# Output of a DFT surrogate for possibly hypothetical materials (not first-principles results)

We ran ML-DFT-r2SCAN on Mg₅Rh₈Al₅ (Cmmm) and found that its ΔH_f is -0.83 eV atom⁻¹.
We ran ML-r2SCAN+rVV10 on CdBr₂(0001) [4H polytype]/MgF₂(101) (remark: this method failed a lab check) and found that its W_sep is 0.19 J m⁻².
We ran ML-DFT-r2SCAN on Y₂CoPt₄Ge₂ (I4/mmm) and found that its intrinsic resistivity at 300 K is 51 micro-ohm cm.
When Bi(0001) on La2O3(0001) (A-type sesquioxide structure) is calculated with ML-r2SCAN+rVV10 with HSE06 band edges, the n-type barrier height is 2.83 eV.
We ran ML-r2SCAN+rVV10 on the Ba₃Rh₂In₂(112̄0) surface (P6̄m2) and found that its WF is 2.57 eV.
We ran ML-DFT-r2SCAN on ReTa₃ in contact with a-Al₂O₃ (remark: a learned potential made the glass; this method failed a lab check) and found that its metal gate effective work function is 3.88 eV.
When a-Si₀.₀₇Te₀.₁₁Se₀.₈₂ is calculated with ML-DFT-HSE06 (remark: a learned potential made the glass), the estimated E_gap (excl. tail states) is 2.00 eV.
We ran ML-DFT-HSE06 on amorphous Ge25Si4As21S41Se9 (remark: a learned potential made the glass) and found that its estimated E_gap (excl. tail states) is 2.30 eV.